# Values estimated by a neural network for possibly hypothetical materials

triclinic ordered Ba0.5Sr0.5Ag2TeO [P-1] was studied in ML-r²SCAN+rVV10 (remark: without LO-TO splitting), where its highest-frequency Γ mode without LO–TO splitting equals 454 cm-1.
Within ML-r²SCANh, MgBeCe2O6 [R3] (remark: without LO-TO splitting) is found to have a highest-frequency Γ mode without LO–TO splitting of 718 cm-1.
Within ML-r²SCAN+U, triclinic As2LiMnO7 [P1] (remark: without LO-TO splitting) is found to have a highest-frequency Γ mode without LO–TO splitting of 941 cm-1.
Ca2YbTe3 [P-3m1] was studied in ML-r²SCAN+U+rVV10 (remark: without LO-TO splitting), where its highest-frequency Γ mode without LO–TO splitting equals 210 cm-1.
monoclinic K3O4Ta [P2/c] was studied in ML-r2SCAN meta-GGA (remark: without LO-TO splitting), where its highest-frequency Γ mode without LO–TO splitting equals 769 cm-1.
β-anhydrous magnesium sulfate was studied in ML-r2SCAN meta-GGA (remark: without LO-TO splitting), where its highest-frequency Γ mode without LO–TO splitting equals 1262 cm-1.
YZrMnAgSe5 [P1] was studied in ML-r²SCAN+rVV10 (remark: without LO-TO splitting), where its highest-frequency Γ mode without LO–TO splitting equals 240 cm-1.
orthorhombic Bi3Pd5 [Cmce] was studied in ML-r²SCAN+rVV10 (remark: without LO-TO splitting), where its highest-frequency Γ mode without LO–TO splitting equals 175 cm-1.
tetragonal AsBa4Ca4N3Se2 [I4/mmm] was studied in ML-r²SCAN+rVV10 (remark: without LO-TO splitting), where its highest-frequency Γ mode without LO–TO splitting equals 468 cm-1.
Within ML-r2SCAN meta-GGA, tetragonal AlHf2Ru2Sb [I-42d] (remark: without LO-TO splitting) is found to have a highest-frequency Γ mode without LO–TO splitting of 315 cm-1.
Within ML-r²SCAN+U, triclinic CrF11In2Pb [P-1] (remark: without LO-TO splitting) is found to have a highest-frequency Γ mode without LO–TO splitting of 601 cm-1.
Within ML-r²SCAN+U, CeB2O4Br [P-1] (remark: without LO-TO splitting) is found to have a highest-frequency Γ mode without LO–TO splitting of 1498 cm-1.
B4O2TeSeS2 [Cm] was studied in ML-HSE06+D3 (remark: without LO-TO splitting), where its highest-frequency Γ mode without LO–TO splitting equals 1440 cm-1.
triclinic Bi6O20P4Sr [P-1] was studied in ML-r2SCAN meta-GGA (remark: without LO-TO splitting), where its highest-frequency Γ mode without LO–TO splitting equals 1079 cm-1.
Within ML-r²SCANh, tetragonal Al2As4GeMg [I-4] (remark: without LO-TO splitting) is found to have a highest-frequency Γ mode without LO–TO splitting of 365 cm-1.
Within ML-r²SCAN+rVV10, monoclinic AsS3SbTe [C2/m] (remark: without LO-TO splitting) is found to have a highest-frequency Γ mode without LO–TO splitting of 345 cm-1.
Ba3CdU2S9 [P-3m1] was studied in ML-r²SCAN+rVV10 (remark: without LO-TO splitting), where its highest-frequency Γ mode without LO–TO splitting equals 399 cm-1.
monoclinic Na5P4SrTa [Cc] was studied in ML-r2SCAN meta-GGA (remark: without LO-TO splitting), where its highest-frequency Γ mode without LO–TO splitting equals 413 cm-1.
monoclinic O4VZr [C2/m] was studied in ML-PBEsol+U (remark: without LO-TO splitting), where its highest-frequency Γ mode without LO–TO splitting equals 895 cm-1.
tetragonal P3RbZn4 [P4/mmm] was studied in ML-r2SCAN meta-GGA (remark: without LO-TO splitting), where its highest-frequency Γ mode without LO–TO splitting equals 316 cm-1.
Within ML-r²SCAN+rVV10, monoclinic US2(S2)·4H2O [C2/c] (remark: without LO-TO splitting) is found to have a highest-frequency Γ mode without LO–TO splitting of 3668 cm-1.
Within ML-r2SCAN meta-GGA, Ba7Sm6Cu3Mo2O25 [P-1] (remark: without LO-TO splitting) is found to have a highest-frequency Γ mode without LO–TO splitting of 771 cm-1.
LiHf4Ge2Te9 [C2/m] was studied in ML-r²SCAN+rVV10 (remark: without LO-TO splitting), where its highest-frequency Γ mode without LO–TO splitting equals 215 cm-1.
K4CoP2S8 [P-1] was studied in ML-r²SCAN+rVV10 (remark: without LO-TO splitting), where its highest-frequency Γ mode without LO–TO splitting equals 595 cm-1.
Within ML-r2SCAN meta-GGA, triclinic ordered Ba0.5Ca0.5BiOF3 [P1] (remark: without LO-TO splitting) is found to have a highest-frequency Γ mode without LO–TO splitting of 554 cm-1.
Within ML-r²SCAN+rVV10, triclinic GaPSe3Te [P1] (remark: without LO-TO splitting) is found to have a highest-frequency Γ mode without LO–TO splitting of 428 cm-1.
tetragonal S6Ti2Zr [P42/nmc] was studied in ML-HSE06 hybrid DFT (remark: without LO-TO splitting), where its highest-frequency Γ mode without LO–TO splitting equals 397 cm-1.
tetragonal Al2F18La6S3 [P42/mnm] was studied in ML-r2SCAN meta-GGA (remark: without LO-TO splitting), where its highest-frequency Γ mode without LO–TO splitting equals 645 cm-1.
orthorhombic Cs2O11V3Zn3 [Cmc21] was studied in ML-r²SCAN+U (remark: without LO-TO splitting), where its highest-frequency Γ mode without LO–TO splitting equals 946 cm-1.
Within ML-r2SCAN meta-GGA, Bi2CdO4 [I41/amd] (remark: without LO-TO splitting) is found to have a highest-frequency Γ mode without LO–TO splitting of 628 cm-1.
NiAsO3 [P-31m] was studied in ML-r2SCAN meta-GGA (remark: without LO-TO splitting), where its highest-frequency Γ mode without LO–TO splitting equals 795 cm-1.
Within ML-r2SCAN meta-GGA, hexagonal AlCN2 [P63/mmc] (remark: without LO-TO splitting) is found to have a highest-frequency Γ mode without LO–TO splitting of 2133 cm-1.